Estimates, from a fitted model

# ML-estimated thermal conductivity [W/(m K)]; ML-estimated volume per atom [Å³ per atom]; ML-estimated highest phonon frequency [cm-1]; ML-estimated Young's modulus [GPa]
MgGeP2: 21, 22, 404, 90
InLi5S4 (#11): 3.5, 18.0, 449, 57
In4Ba5Sb5: 0.9, 36, 154, 48
Ga2Se1.9Te0.1O7: 2.1, 13.7, 889, 60
ZnCa2As2: 2.1, 24, 250, 80
Sm1.97Eu0.03O3: 3.0, 15.6, 568, 150
TlCs6Sb3: 0.41, 46, 159, 16
NiY2Rb2B2Te8: 0.75, 31, 633, 32
Cu3Si7Sn (#11): 16, 17.2, 415, 140
RbLu(WO4)2 (C2/c): 2.8, 13.2, 929, 100
NiO2: 61, 9.8, 653, 140
BaCuSeO5 (C2/c): 2.1, 14.9, 925, 64
Ca3As2: 2.8, 28, 243, 61
LiVSe2O9: 2.1, 12.9, 1047, 60
CdSe0.9S0.1: 3.9, 28, 258, 44
Cd3La4Ca3C6O24: 1.6, 12.6, 1378, 100
Be4Rb6C6O19 (#148): 1.7, 14.6, 1539, 46
Cu0.55Ag0.4InSe1.6O0.4: 0.9, 22, 456, 52
BaCPdS4: 1.4, 24, 1159, 31
Ge3OsP4: 9, 17.6, 418, 190
HoH0.64O1.36: 3.7, 11.9, 1238, 180
Ho2Te3: 1.4, 33, 157, 61
CuBeBi: 29, 17.4, 382, 90
Be2Mn3As4: 5.3, 15.6, 438, 110